Estimates from a network trained on simulations for possibly hypothetical materials (not first-principles results):

ML-RPBE predicts that a (113)-oriented ZrScTiInN surface (space group P4/mmm) has a DFT-RPBE adsorption energy E_ads of S of -3.27 eV.
an ML model of the study of adsorption in HSE06 (starting from r²SCAN's structures) gives the (100) surface of La6ScCoC8 (space group I41md) a HSE06-calculated fluorine adsorption energy ΔE_F of -2.95 eV.
ML-RPBE gives a (012)-oriented YIn3O3 surface (space group Pmmn) a DFT-RPBE adsorption energy E_ads of H of -0.06 eV.
ML-RPBE gives a (001)-oriented Ca2CoPt3Ge4 surface (space group P-4m2) a ΔE_CO* (RPBE) of -0.80 eV.